Every entry in this file is a machine-learned estimate of what the listed functional would return, not a calculated or measured result. Some random noise has been added.

Method: surrogate HSE06; property: binding energy of the complex (neutral pair from neutral constituents, energy released on pairing); structure: the Sb_O-F_i complex in hexagonal La2O3; value: 0.4 eV.
With surrogate HSE06, the binding energy (positive if they attract) (between neutral defects) for Se on O's site next to interstitial Co in rutile SnO2 (P42/mnm) is about 0.1 eV.
Applied to a Fe interstitial defect paired with a Ca substitutional on Ti in anatase TiO$_{2}$, surrogate HSE06 gives the complex binding energy (energy cost of separating the pair) for neutral pair from neutral constituents as 4.2 eV.
For the association energy (isolated defects minus complex) for neutral pair from neutral constituents for Si incorporated on the O sublattice complexed with C incorporated on the Hf sublattice in o-HfO2 (#29), the surrogate HSE06 value is 3.5 eV.
Method: surrogate HSE06; property: association energy (neutral pair from neutral constituents, positive = bound); structure: Te on O's site next to interstitial Mn in rutile GeO2 (P42/mnm); value: about -0.6 eV.
Entry for the (Ag_{i} + C_{i}) complex in beta-Ga2O3: surrogate HSE06 E_b (positive means attraction) for neutral defects = about 1.04 eV.
Surrogate HSE06 binding energy (positive if they attract) (between neutral defects) for an interstitial vanadium atom next to a Hf atom occupying a Si lattice site in disilicon dinitride oxide (Cmc2_1): 0.6 eV.
Method: surrogate HSE06; property: E_bind for neutral defects (positive if bound); structure: the Ag-Mn pair (Ag_i–Mn_i) in quartz-type germania; value: 0.5 eV.
Applied to a pair made of interstitial copper and a missing aluminum atom in Al1 As1, surrogate HSE06 gives the association energy for neutral defects (energy released on pairing) as 3.6 eV.
As for a Fe–Mn defect pair (Feᵢ–Mnᵢ) in rutile (TiO₂), the binding energy (positive if they attract) (between neutral defects) with surrogate HSE06 comes out at 0.0 eV.
Estimated binding energy (positive if they attract) (between neutral defects) for Ge on Zn's site next to interstitial Ti in ZnTe (F-43m) (surrogate HSE06): 1.30 eV.
The surrogate HSE06 value of the binding energy (positive if they attract) (between neutral defects) for Si on O's site next to interstitial Ru in cubic Sc2O3 (Ia-3) is 4.0 eV.
Surrogate HSE06 | a nearest-neighbor Se_{N}–Li_{i} pair in β-silicon nitride | binding energy (neutral defects, positive if bound) | 0.0 eV
If you need the association energy (isolated defects minus complex) for neutral pair from neutral constituents for a defect pair of Hf on the Al site and a Zr interstitial (Hf_Al–Zrᵢ) in rhombohedral LAO, surrogate HSE06 gives about 0.1 eV.
Estimated binding energy Eb (positive means attraction) for neutral pair from neutral constituents for As on O's site next to Br on O's site in rutile TiO2 (P42/mnm) (surrogate HSE06): 1.4 eV.
In surrogate HSE06, the association energy for neutral pair from neutral constituents (energy cost of separating the pair) associated with the complex formed by a substitutional Fe impurity at the In site and a substitutional Re impurity at the Ga site (Fe_{In}–Re_{Ga}) in InGaZnO4 (P2/m, an ordered alloy) is about 0.3 eV.
The table lists the surrogate HSE06 binding energy (positive if they attract) (between neutral defects) for a fluorine vacancy paired with nitrogen on the fluorine site in fluorite calcium fluoride as 2.5 eV.
What does surrogate HSE06 give for the binding energy (positive if they attract) (between neutral defects) of the Cl-vacancy pair (Cl_O–V_Sr) in tetragonal SrTiO3 (I4/mcm)? 3.5 eV.
